Wherever a method is named below, the value is a machine-learned estimate of what it would give, not a calculation or measurement. Some random noise has been added.

If you need the work of adhesion (energy per area to part the interface into relaxed surfaces, leaving the impurity where the energy is lower) for the Al(001)/LiF(001) (rock salt structure) junction incorporating C at a dose of 7.0e14 cm^-2 (remark: this method failed a lab check: a work of adhesion's change between two substrates), surrogate r2SCAN+rVV10 gives 0.21 J/m².
For a system consisting of an overlayer of Ag(111) on B-ended aluminium diboride-type HfB2(0001) with 6.7 atoms of C per square nanometre at the buried interface (remark: this method has passed no lab check, and failed one on pairs that react), the surrogate r2SCAN+rVV10 relaxed separation work (lower of the values for leaving the impurity on the film or on the substrate) is about 1.57 J/m².
Going by surrogate r2SCAN+rVV10, the interfacial work of separation for the Ir(001)/fluorite-type CaF2(111) stack with 4.9 atoms of Mg per square nanometre between the layers (remark: this method failed a lab check: a work of adhesion's change between two substrates) should be 1.2 J/m2.
We report the surrogate r2SCAN+rVV10 relaxed work of separation for O-ended delafossite-type PtCoO2(0001) covered first with H at a coverage of 0.36 ML and then with Pd(001) (remark: this method has passed no lab check, and failed one on pairs that react) as about 1.4 J/m².
The table lists the surrogate r2SCAN+rVV10 impurity-modified work of separation for the Y(0001)/rock salt-type HfC(001) interface with 7.5e14 atoms/cm² of B (remark: this method has passed no lab check, and failed one on pairs that react) as 3.1 J/m2.
In the case of Al(001) on rock salt-type LiF(001) with 14.1 atoms/nm² of F where the two meet (remark: not checked against measurements), the work of adhesion (energy per area to part the interface into relaxed surfaces, leaving the impurity where the energy is lower) from surrogate r2SCAN is 0.6 J/m².
Using surrogate r2SCAN+rVV10, we find that the relaxed separation energy per unit area for K(110) bonded to rock salt-type TiN(110) with 7.9 C atoms per square nanometre in between (remark: this method has passed no lab check, and failed one on pairs that react) is 1.3 J/m².
Q: What is the surrogate r2SCAN relaxed film-substrate work of separation for an overlayer of NiAl(110) on WSi-ended W5Si3-type W5Si3(110) with 6.0 atoms of B per square nanometre at the buried interface (remark: not checked against measurements)? A: 2.64 J/m2.
Our surrogate r2SCAN estimate of the relaxed separation work for Sb(0001) on Si-ended W5Si3-type W5Si3(110) with O at 13.4 atoms per nm² trapped beneath the film (remark: not checked against measurements) is 0.1 J/m².
What does surrogate r2SCAN+rVV10 give for the work of separation (relaxed separated slabs minus the joined interface, per unit area, with the impurity on its preferred side) of ζ-Fe2N-type Mo2C(111) covered first with Cl at an areal density of 6.1 nm^-2 and then with Nb(110) (remark: this method has passed no lab check, and failed one on pairs that react)? 1.0 J/m².
Surrogate r2SCAN predicts the relaxed work of separation (impurity left on the energetically preferred surface) for Ni(111) on TiO2(101) (rutile structure) with 9.3e14 S atoms per square centimetre trapped beneath the film (remark: not checked against measurements) to be about 0.0 J/m².
In this work, the relaxed film-substrate work of separation for the Ag(001)/rock salt-type HfC(001) junction incorporating 14.0 atoms/nm² of H (remark: this method has passed no lab check, and failed one on pairs that react) at the surrogate r2SCAN+rVV10 level is about 1.54 J/m².
Note on the Pt(001)/Sr-ended SrHfO3(101) (orthorhombic perovskite structure) interface after the addition of Ti at an areal density of 12.1 nm^-2 (remark: this method failed a lab check: a work of adhesion's change between two substrates): relaxed separation work (lower of the values for leaving the impurity on the film or on the substrate) with surrogate r2SCAN+rVV10 is 2.0 J/m2.
The surrogate r2SCAN functional places the relaxed separation work for the CoAl(110)-on-TaN(11-20) (ε-TaN structure) interface carrying 10.2 atoms of S per square nanometre (remark: not checked against measurements) at 0.2 J/m2.
